Neither calculated nor measured, every value below is a machine-learned model's estimate of what the named method would find. Some random noise has been added.

The entry for Fe(110) bonded to CaO(001) with fluorine at an areal density of 6.1 nm^-2 in between (remark: this method failed a lab check: a work of adhesion's change between two substrates) records the estimated r2SCAN+rVV10 relaxed separation work (lower of the values for leaving the impurity on the film or on the substrate) as 0.7 J/m^2.
The work of separation (relaxed, with the impurity staying on whichever surface gives the lower energy) obtained with estimated r2SCAN+rVV10 for Bi(0001) bonded to GaN(10-10) with carbon at a coverage of 1 ML in between (remark: this method failed its lab check) is 0.4 J/m^2.
Our estimated DFT-r2SCAN estimate of the relaxed work of separation (impurity left on the energetically preferred surface) for Au(111)/corundum-type Ga2O3(11-20) with 11.7 oxygen atoms per square nanometre between film and substrate (remark: not checked against measurements) is 0.4 J/m^2.
For the relaxed work of adhesion of an interface holding sulfur at an areal density of 3.3 nm^-2 between Pd(111) and Zr-terminated ZrB2(0001) (remark: not checked against measurements), estimated DFT-r2SCAN yields 2.8 J/m^2.
The table lists the estimated r2SCAN+rVV10 relaxed separation work (lower of the values for leaving the impurity on the film or on the substrate) for the Ru(0001)/Ta2C(01-12) stack with 9.9e14 atoms/cm² of hydrogen between the layers (remark: this method has passed no lab check, and failed one on pairs that react) as 3.5 J/m^2.
For Rh(111) on MgF2(101) with hydrogen at 0.18 monolayer coverage where the two meet (remark: this method failed a lab check: a work of adhesion's change between two substrates), the relaxed interfacial work of separation at the estimated r2SCAN+rVV10 level of theory is about 0.7 J/m^2.
Checked the estimated r2SCAN+rVV10 relaxed film-substrate work of separation for Ta2C(0001) coated with Li(110), with an amount of sulfur equivalent to 0.62 ML at the boundary (remark: this method has passed no lab check, and failed one on pairs that react) and got 1.24 J/m^2.
Density functional theory with estimated DFT-r2SCAN puts the relaxed work of separation (cost per unit area of detaching the film, with the impurity on the more favourable face) for a layer of Pd(001) on a substrate of W2C(111) with 5.1e14 carbon atoms per square centimetre sandwiched between them (remark: not checked against measurements) at about 2.76 J/m^2.
What does estimated DFT-r2SCAN give for the relaxed work of adhesion of an overlayer of Cu(001) on CaF2(111) with boron at a dose of 5.2e14 cm^-2 at the buried interface (remark: not checked against measurements)? 0.2 J/m^2.
Method: estimated r2SCAN+rVV10; property: work of separation after relaxation; structure: the Pd(001)/Y2SiO5(-111) interface with zirconium at a dose of 1.1e15 cm^-2 (remark: this method failed a lab check: a work of adhesion's change between two substrates); value: 1.9 J/m^2.
The estimated DFT-r2SCAN number for the relaxed work of adhesion of a layer of TiN(001) on a substrate of Pd2Si(11-21) with chlorine at 0.33 monolayer coverage sandwiched between them (remark: not checked against measurements) is 0.6 J/m^2.
According to estimated r2SCAN+rVV10, the relaxed work of separation (impurity left on the energetically preferred surface) for a film of Fe(110) on Zr-terminated ZrB2(0001) with fluorine at a coverage of 1/3 ML at the interface (remark: this method has passed no lab check, and failed one on pairs that react) equals 1.7 J/m^2.
